Estimates, from a fitted model

Columns: ML-estimated optical dielectric constant; ML-estimated band gap [eV]; ML-estimated heat of formation [eV/atom]; ML-estimated coefficient of thermal conductivity [W/(m K)]; ML-estimated Debye θ [K]
MnBi0.08Sb1.92Te4 = 30 0.17 -0.24 1.15 164
RbTa7O18 = 4.5 4.0 -3.03 2.51 326
Ta0.85Nb0.15NO = 7.6 2.2 -2.08 4.97 491
CsF2Rb = 2.1 9.8 -2.88 0.89 197
Ta2WSCl14 = 4.1 2.2 -1.20 0.97 145
Rb0.98K0.02F = 1.9 10.1 -2.88 1.79 228
CF3 = 1.8 8.6 -1.71 2.67 206
Al0.6In0.4N = 4.9 3.2 -0.98 22.0 605
Na2PdS2 = 5.6 1.4 -0.97 2.10 266
CeV6O17 = 4.6 2.1 -2.53 2.22 369
Ag2S5 = 6.6 2.1 -0.04 0.75 198
La2MoO8Si = 3.9 3.5 -3.16 2.95 397
Sn0.06Ca0.94S = 4.8 3.9 -2.35 5.7 419
Br7CsRb2Te = 3.7 2.3 -1.31 0.340 123
PbZr0.1Ti0.9O3 = 5.8 3.7 -2.54 1.98 313
Ag0.398K1.592Te (P21/c) = 3.8 2.5 -1.03 1.13 144
ClLiO3 = 2.5 8.1 -0.78 1.71 352
La0.95Nd0.05I3 = 5.3 3.2 -1.77 0.61 143
BaGe2O6Sn = 3.6 3.6 -2.17 1.68 315
BeAgCl3 = 2.9 5.0 -1.28 0.61 160
MnS3Zr = 8 1.6 -1.50 1.79 299
Al0.82Ga0.18N = 4.3 5.4 -1.49 25.0 852
N5V3 = 14 0.63 -0.70 15.3 632
MgCl1.94I0.06 = 2.9 7.2 -2.18 3.19 272